# Properties predicted by machine learning (not simulated directly)

Compound	Symmetry	Method	Conduction-band effective mass [m_e]
C$_{16}$H$_{16}$BFeP	P$\bar{1}$	ML-r²SCAN+rVV10	8.5
LiZn$_{2}$InSe$_{4}$	I$\bar{4}$	ML-HSE06 with spin-orbit coupling where it matters, over all directions	0.186
BiInGeO$_{5}$	C2/c	ML-r2SCAN meta-GGA	1.04
Cs$_{2}$ZrSe$_{2}$S	Cmcm	ML-r²SCAN+rVV10	0.76
Ca$_{2}$Si$_{3}$O$_{8}$	P2$_{1}$/c	ML-r2SCAN meta-GGA	0.51
SrInSiN$_{3}$	P2$_{1}$	ML-r2SCAN meta-GGA	0.33
NbVCo$_{2}$O$_{7}$	C2/c	ML-r²SCAN+U	3.9
Mg15NiO16	R-3m	ML-r²SCAN+U	20.0